Estimates for ideal, clean interfaces

We ran ML-predicted r2SCAN+rVV10 on tetragonal Y2BiO2 (101) covered by C49 ZrSi2 (010) and found that its work of separation is 2 J/m².
When orthorhombic Sc2S3 (001) covered by trigonal Ag2F (01-11) is calculated with ML-predicted r2SCAN+rVV10 (remark: this method failed a lab check: work of separation), the work of separation is 1.2 J/m².
When Pa-3 PdAs2(100) on P21/c As2Se3(010) is calculated with ML-predicted r2SCAN+rVV10 (remark: this method failed a lab check: work of separation), the work of separation is 0.4 J/m².
We ran ML-predicted r2SCAN+rVV10 on P-6m2 NbN(10-11) on P4/mmm MnIr(112) and found that its work of separation is 4.2 J/m².
When monoclinic LaTaO4 (100) covered by rhombohedral KNdTe2 (10-14) is calculated with ML-predicted r2SCAN+rVV10, the work of separation is 0.7 J/m².
When trigonal SiTe2 (10-10) covered by trigonal Ti2O (0001) is calculated with ML-predicted r2SCAN+rVV10, the work of separation is 3 J/m².
When rhombohedral Ba2BiSbO6 (11-20) covered by cubic NbO (100) is calculated with ML-predicted r2SCAN+rVV10 (remark: this method failed a lab check: work of separation), the work of separation is 2.7 J/m².
We ran ML-predicted r2SCAN+rVV10 on R-3c AlF3(01-12) on R-3 CaMgC2O6(10-14) and found that its work of separation is 0.8 J/m².
We ran ML-predicted r2SCAN+rVV10 on orthorhombic PdP2O6 (010) covered by tetragonal TaMoN (001) (remark: this method failed a lab check: work of separation) and found that its work of separation is 1.6 J/m².
We ran ML-predicted r2SCAN+rVV10 on antifluorite Rh2P (100) covered by rock-salt NdSb (100) and found that its work of separation is 2.9 J/m².
When cubic BaO (100) covered by tetragonal TiSb2 (112) is calculated with ML-predicted r2SCAN+rVV10 (remark: this method failed a lab check: work of separation), the work of separation is 0.9 J/m².
We ran ML-predicted r2SCAN+rVV10 on CsCl-type PrCd (111) covered by rhombohedral Ti5Al2C3 (0001) and found that its work of separation is 2.7 J/m².
When TaN (10-10) [P-6m2] covered by orthorhombic Fe3Al2Si4 (001) is calculated with ML-predicted r2SCAN+rVV10, the work of separation is 2.6 J/m².
We ran ML-predicted r2SCAN+rVV10 on Fd-3m LuIr2(100) on P-4m2 Si3Ge(112) [diamond structure (110)] (remark: this method failed a lab check: work of separation) and found that its work of separation is 3.6 J/m².
We ran ML-predicted r2SCAN+rVV10 on Li (110)/calcium hexaboride-type LaB6 (111) (remark: this method has passed no lab check, and failed one on pairs that react) and found that its work of separation is 1.4 J/m².
When hexagonal MoS2 (0001) covered by hexagonal TiB2 (10-11) is calculated with ML-predicted r2SCAN+rVV10 (remark: this method failed a lab check: work of separation), the work of separation is 0.8 J/m².